Read every value below as a machine-learned estimate of what the stated method would give, not as a calculation or measurement. Some random noise has been added.

We report the estimated r2SCAN bulk-to-interface transfer energy (dopant energy at the best interface site minus that in the semiconductor) for the Nb2Se/Si(001) heterointerface hosting an interstitial Fe atom (remark: an idealized interface) as -1.1 eV.
Method: estimated r2SCAN; property: best-site segregation energy (interface minus semiconductor interior); structure: Zn on the Si sublattice located at the Si(001)/CuSe2 boundary (remark: an idealized interface); value: -2.15 eV.
Estimated r2SCAN predicts the interfacial dopant segregation energy for the Zn_i defect located at the Si(001)/ZrMo2 boundary (remark: an idealized interface) to be about -2.4 eV.
The interface segregation energy (lowest-energy interface site minus semiconductor bulk site) obtained with estimated r2SCAN for an interstitial vanadium atom in the interfacial region of ScNi2Ga/Si(111) (remark: an idealized interface) is -2.1 eV.
The value we adopt for the estimated r2SCAN dopant segregation energy (positive if the dopant prefers the semiconductor interior to every interface site) of WSi2 on Si(001) with Cl at an interstitial site at the interface (remark: an idealized interface) is -3.96 eV.
Estimated segregation energy (final minus initial energy as the dopant leaves the semiconductor interior for the best interface site) for the Te_Si substitutional defect placed at the ScSi (CrB type)-on-SiGe(110) interface (remark: an idealized interface) (estimated r2SCAN): about -2.9 eV.
[estimated r2SCAN] The interface segregation energy for an interface between WNi4 and Si(111) containing the Sc interstitial (remark: an idealized interface) is -3.5 eV.
If you need the solute segregation energy (energy with the dopant at its preferred interface site less that with it in the semiconductor) for Zn at an interstitial site at the interface of YIn3 on Si(001) (remark: an idealized interface), estimated r2SCAN gives -1.71 eV.
Entry for an interstitial Zr atom at an interface site in the ScSi (CrB type)/SiGe(001) stack (remark: an idealized interface): estimated r2SCAN segregation energy (negative when the best interface site is more stable than a site inside the semiconductor) = -2.1 eV.
